According to ML-DFT-r2SCAN, amorphous Ni68Sr26P6 (remark: a learned potential made the glass) has a formation energy relative to the pure elements of -0.09 eV per atom.

According to ML-r2SCAN+rVV10, amorphous (Al2O3)0.695(ZrO2)0.203(WO3)0.102 (remark: a learned potential made the glass) has a formation energy relative to the pure elements of -3.18 eV per atom.

According to ML-r2SCAN+rVV10, amorphous Ge19Si14Te67 (at.%) (remark: a learned potential made the glass) has a formation energy relative to the pure elements of 0.05 eV per atom.

According to ML-DFT-r2SCAN, amorphous Ta63B24P13 (at.%) (remark: a learned potential made the glass) has a formation energy relative to the pure elements of -0.36 eV per atom.